ML-r2SCAN with HSE06's shift gives amorphous Si27Ge26Te47 (remark: a learned potential made the glass; this method failed a lab check) a predicted Tauc gap of 0.7 eV.
ML-r2SCAN with HSE06's shift gives SiYO$_{x}$N$_{y}$ glass (Si:Y = 68:32, O:N = 79:21) (remark: a learned potential made the glass; this method failed a lab check) a predicted Tauc gap of 5.2 eV.
ML-r2SCAN with HSE06's shift gives BiO$_{x}$N$_{y}$ glass (O:N = 61:39) (remark: a learned potential made the glass; this method failed a lab check) a predicted Tauc gap of 2.1 eV.
ML-r2SCAN with HSE06's shift gives amorphous Ta61Hf39 oxide (remark: a learned potential made the glass; this method failed a lab check) a predicted Tauc gap of 4.8 eV.
ML-r2SCAN with HSE06's shift gives Zr$_{0.58}$Te$_{0.42}$O$_{2}$ glass (remark: a learned potential made the glass; this method failed a lab check) a predicted Tauc gap of 4.0 eV.
ML-r2SCAN with HSE06's shift predicts that Hf$_{0.76}$Sr$_{0.13}$Ti$_{0.11}$O$_{1.87}$ glass (remark: a learned potential made the glass; this method failed a lab check) has a predicted Tauc gap of 4.5 eV.
ML-r2SCAN with HSE06's shift predicts that Ti$_{0.75}$Nb$_{0.25}$O$_{2.125}$ glass (remark: a learned potential made the glass; this method failed a lab check) has a predicted Tauc gap of 4.0 eV.
ML-r2SCAN with HSE06's shift gives SiAlLaO$_{x}$N$_{y}$ glass (Si:Al:La = 65:27:8, O:N = 10:90) (remark: a learned potential made the glass; this method failed a lab check) a predicted Tauc gap of 4.5 eV.
ML-r2SCAN with HSE06's shift predicts that Sn$_{0.55}$Ta$_{0.27}$Si$_{0.09}$Ga$_{0.09}$O$_{2.09}$ glass (remark: a learned potential made the glass; this method failed a lab check) has a predicted Tauc gap of 3.6 eV.
ML-r2SCAN with HSE06's shift predicts that amorphous Zr66Y34 oxide (remark: a learned potential made the glass; this method failed a lab check) has a predicted Tauc gap of 5.2 eV.
ML-r2SCAN with HSE06's shift predicts that amorphous Hf60La40 oxynitride with 41% N (remark: a learned potential made the glass; this method failed a lab check) has a predicted Tauc gap of 3.3 eV.
ML-r2SCAN with HSE06's shift predicts that AlSnO$_{x}$N$_{y}$ glass (Al:Sn = 68:32, O:N = 94:6) (remark: a learned potential made the glass; this method failed a lab check) has a predicted Tauc gap of 3.5 eV.
ML-r2SCAN with HSE06's shift gives Hf$_{0.75}$Nb$_{0.16}$Si$_{0.09}$O$_{2.08}$ glass (remark: a learned potential made the glass; this method failed a lab check) a predicted Tauc gap of 4.5 eV.
ML-r2SCAN with HSE06's shift gives Mg$_{0.4}$Na$_{0.34}$Si$_{0.15}$Hf$_{0.11}$O$_{1.09}$ glass (remark: a learned potential made the glass; this method failed a lab check) a predicted Tauc gap of 4.9 eV.
ML-r2SCAN with HSE06's shift gives Zr$_{0.52}$Y$_{0.33}$Ta$_{0.15}$O$_{1.91}$ glass (remark: a learned potential made the glass; this method failed a lab check) a predicted Tauc gap of 5.0 eV.
ML-r2SCAN with HSE06's shift predicts that Si$_{0.42}$K$_{0.36}$B$_{0.22}$O$_{1.35}$ glass (remark: a learned potential made the glass; this method failed a lab check) has a predicted Tauc gap of 6.2 eV.
ML-r2SCAN with HSE06's shift gives SiAlO$_{x}$N$_{y}$ glass (Si:Al = 58:42, O:N = 61:39) (remark: a learned potential made the glass; this method failed a lab check) a predicted Tauc gap of 5.3 eV.
ML-r2SCAN with HSE06's shift predicts that amorphous Al37Hf30Nb26Si7 oxide (remark: a learned potential made the glass; this method failed a lab check) has a predicted Tauc gap of 4.4 eV.
ML-r2SCAN with HSE06's shift predicts that As$_{14}$Ge$_{26}$Si$_{60}$ glass (remark: a learned potential made the glass; this method failed a lab check) has a predicted Tauc gap of 1.1 eV.
ML-r2SCAN with HSE06's shift gives Ti$_{0.85}$La$_{0.09}$Nb$_{0.06}$O$_{1.985}$ glass (remark: a learned potential made the glass; this method failed a lab check) a predicted Tauc gap of 4.1 eV.
ML-r2SCAN with HSE06's shift predicts that amorphous Sb37Ge30S33 (remark: a learned potential made the glass; this method failed a lab check) has a predicted Tauc gap of 0.4 eV.
ML-r2SCAN with HSE06's shift predicts that Ti$_{0.36}$Zr$_{0.32}$Bi$_{0.32}$O$_{1.84}$ glass (remark: a learned potential made the glass; this method failed a lab check) has a predicted Tauc gap of 3.8 eV.
ML-r2SCAN with HSE06's shift predicts that amorphous Si50Al50 oxide (remark: a learned potential made the glass; this method failed a lab check) has a predicted Tauc gap of 6.3 eV.
ML-r2SCAN with HSE06's shift gives Ge$_{26}$S$_{9}$Te$_{65}$ glass (remark: a learned potential made the glass; this method failed a lab check) a predicted Tauc gap of 0.6 eV.
ML-r2SCAN with HSE06's shift gives amorphous B38Mo30Si22P10 oxide (remark: a learned potential made the glass; this method failed a lab check) a predicted Tauc gap of 4.3 eV.
ML-r2SCAN with HSE06's shift gives amorphous La41Hf34Al25 oxide (remark: a learned potential made the glass; this method failed a lab check) a predicted Tauc gap of 5.6 eV.
ML-r2SCAN with HSE06's shift gives Al$_{0.58}$Hf$_{0.17}$La$_{0.17}$Ti$_{0.08}$O$_{1.625}$ glass (remark: a learned potential made the glass; this method failed a lab check) a predicted Tauc gap of 4.6 eV.
ML-r2SCAN with HSE06's shift predicts that amorphous Ta54Ti32Zr14 oxide (remark: a learned potential made the glass; this method failed a lab check) has a predicted Tauc gap of 4.3 eV.
ML-r2SCAN with HSE06's shift predicts that Zn$_{0.32}$Si$_{0.32}$W$_{0.24}$Ge$_{0.12}$O$_{1.92}$ glass (remark: a learned potential made the glass; this method failed a lab check) has a predicted Tauc gap of 4.5 eV.
ML-r2SCAN with HSE06's shift predicts that As$_{19}$Sb$_{44}$Te$_{37}$ glass (remark: a learned potential made the glass; this method failed a lab check) has a predicted Tauc gap of 0.4 eV.
ML-r2SCAN with HSE06's shift gives P$_{0.84}$K$_{0.16}$O$_{2.18}$ glass (remark: a learned potential made the glass; this method failed a lab check) a predicted Tauc gap of 7.1 eV.
ML-r2SCAN with HSE06's shift predicts that amorphous Se73Y14Al13 oxynitride with 36% N (remark: a learned potential made the glass; this method failed a lab check) has a predicted Tauc gap of 3.5 eV.